Machine-learning estimates, not calculations

1. α-quartz SiO2, nearest-neighbor pair of a N interstitial and a vacant Si site: ML-HSE06 (remark: shallow levels aren't counted) transition level above valence band (-2/-3) 5.75 eV
2. HfZrO4 [Pc], nearest-neighbor pair of an extra, interstitial K atom and substitutional W on the Hf sublattice, an ordered alloy: ML-predicted HSE06 (remark: shallow levels aren't counted) +1/0 ionization level above the VBM 4.46 eV
3. hafnon, HfSiO4, In_Hf-N_O complex: ML-estimated HSE06 (remark: shallow levels aren't counted) transition level above valence band (+1/0) 1.66 eV
4. rhombohedral perovskite LaAlO3, Lu occupying one La site immediately neighbouring the Al vacancy: surrogate HSE06 (remark: shallow levels aren't counted) transition level for +2/+1 relative to the VBM 0.49 eV